Output of a DFT surrogate

Within ML-r2SCAN, KAlMoO5 [P-1] is found to have a bulk modulus K of 37.0 GPa.
trigonal CsFrNi₉Y₁₁ [P3̄m1, trigonal] was studied in ML-r²SCAN+rVV10, where its bulk modulus K equals 30.8 GPa.
Within ML-r²SCAN+U, tetragonal Mn₅H₂I₈ [P4₁2₁2, tetragonal] is found to have a bulk modulus K of 17.4 GPa.
monoclinic Zn₃Ge₃N₄ [P2₁, monoclinic] was studied in ML-PBEsol, where its bulk modulus K equals 128 GPa.
Li5SiPd4Ge6 [F-43m] was studied in ML-r²SCAN+rVV10, where its bulk modulus K equals 93 GPa.
Within ML-r2SCAN, monoclinic Mg₅NiPd₄ [C2/m, monoclinic] is found to have a bulk modulus K of 97 GPa.
Within ML-r2SCAN, orthorhombic NiIr₄Ru₂Au [Cmmm, orthorhombic] is found to have a bulk modulus K of 300 GPa.
Within ML-r2SCAN, Y3ScGe2C [Immm] is found to have a bulk modulus K of 86 GPa.
Within ML-r²SCAN+U+rVV10, monoclinic Zr₂TaNb₂SbO₉ [P2₁/m, monoclinic] is found to have a bulk modulus K of 174 GPa.
Within ML-r²SCAN+U, V7NiF12 [R-3] is found to have a bulk modulus K of 63 GPa.
Within ML-PBEsol, rhombohedral Fe₃PbGe [R3̄m, rhombohedral] is found to have a bulk modulus K of 119 GPa.
Within ML-r²SCAN+U, triclinic MgCa₇Ni₈O₁₆ [P1̄, triclinic] is found to have a bulk modulus K of 156 GPa.
rhombohedral La₂AlCrO₆ [R3̄, rhombohedral] was studied in ML-r²SCAN+U, where its bulk modulus K equals 193 GPa.
monoclinic Al₃MoPWO₁₁ [P2₁/c, monoclinic] was studied in ML-r²SCAN+U, where its bulk modulus K equals 235 GPa.
Within ML-r2SCAN, cubic Cr₄AlGe [F4̄3m, cubic] is found to have a bulk modulus K of 118 GPa.
Within ML-r²SCAN+rVV10, orthorhombic Li₄BeIn₆SiO₈N₄ [Pmn2₁, orthorhombic] is found to have a bulk modulus K of 124 GPa.
Within ML-r²SCAN+rVV10, Ca4Ge9Sb2Se6S5 [I4/mmm] is found to have a bulk modulus K of 54 GPa.
tetragonal CsCdAs [P4/nmm, tetragonal] was studied in ML-r²SCAN+rVV10, where its bulk modulus K equals 25.6 GPa.
Y2Ni5Ga4 [P4/mbm] was studied in ML-r2SCAN, where its bulk modulus K equals 127 GPa.
Within ML-r2SCAN, tetragonal NbCo₃Si₂ [P4/mmm, tetragonal] is found to have a bulk modulus K of 234 GPa.
Mg2Rh2Ge [P4/mbm] was studied in ML-r2SCAN, where its bulk modulus K equals 120 GPa.
orthorhombic La₂GeSb [Cmcm, orthorhombic] was studied in ML-r²SCAN+rVV10, where its bulk modulus K equals 60 GPa.
Within ML-r2SCAN, rhombohedral Na₂MgRu₂ [R3̄m, rhombohedral] is found to have a bulk modulus K of 32.9 GPa.
Within ML-r2SCAN, Ti11Mo7Sn9C12 [P31m] is found to have a bulk modulus K of 155 GPa.
monoclinic metaarsenic acid [C2/c, monoclinic] was studied in ML-r2SCAN, where its bulk modulus K equals 51.9 GPa.
Within ML-r2SCAN, tetragonal CrMn₂Pd₉ [P4/mmm, tetragonal] is found to have a bulk modulus K of 164 GPa.
triclinic Na₃Am₂MoC₂O₁₂ [P1, triclinic] was studied in ML-r²SCAN+U, where its bulk modulus K equals 70 GPa.
trigonal Mn₂Co₃In [P3̄m1, trigonal] was studied in ML-r2SCAN, where its bulk modulus K equals 158 GPa.
Ta4BeZn [P4/mcc] was studied in ML-r2SCAN, where its bulk modulus K equals 196 GPa.
hexagonal LiLaTl [P6̄2m, hexagonal] was studied in ML-r2SCAN, where its bulk modulus K equals 39.3 GPa.
Within ML-r2SCAN, tetragonal ZnGaAl₆ [P4/mmm, tetragonal] is found to have a bulk modulus K of 87 GPa.
orthorhombic ZnZrN₂ [Pna2₁, orthorhombic] was studied in ML-r2SCAN, where its bulk modulus K equals 146 GPa.